Surrogate-model predictions for real and hypothetical materials (not calculations):

non-crystalline (La2O3)0.401(SiO2)0.54(Al2O3)0.058 | an ML model of a learned potential | mass density: 4.83 g/cc